Estimates, from a fitted model

# ML-estimated polycrystalline shear modulus [gigapascals]; ML-estimated melting point [kelvins]; ML-estimated heat of formation [eV/atom]; ML-estimated Young's modulus E [GPa]
SrBa5O6 is 38 2078 -2.9 99
Nd2CaAl2O7 is 110 2049 -3.6 257
Mg2.4Cd0.6Sb1.4925Bi0.4975Te0.01 is 15 1019 -0.38 39.7
LiCdCl3 is 11 705 -1.6 30.0
SiB2 is 140 1842 -0.11 321
Mg2Si0.7Ge0.3O4 is 80 2075 -3.1 205
P0.0177V0.8673Sc0.112O0.0018 is 47 1769 -0.08 123
SmB2C2 is 100 2549 -0.51 253
MgCuBr4O12 is 17 600 -0.38 43.0
Ti2.4N0.6Al1.1C1.8 is 140 2437 -1.0 333
RbTlCl4 is 4.7 577 -1.3 12.5
Eu2MnGe2O7 is 35 1628 -2.6 92
Pr4Si3 is 32 1655 -0.76 83
YCo is 33 1379 -0.17 89
ZrRh2 is 80 2001 -0.68 235
Cs2P is 7.1 851 -0.50 18.5
Ca2SiLi2O5 is 56 1731 -3.1 136
Cd0.2Ni0.8O is 73 1861 -1.2 189
Sb0.4As1.6 is 28 840 -0.03 69
Ir3O7 is 100 1651 -0.75 257
BaGe0.9Si0.1O3 is 32 1651 -2.7 82
Ca3Fe6Sn5 is 33 1265 -0.26 87
Co8Cl is 62 1474 -0.12 166
Ga3Rh7 is 74 1582 -0.43 206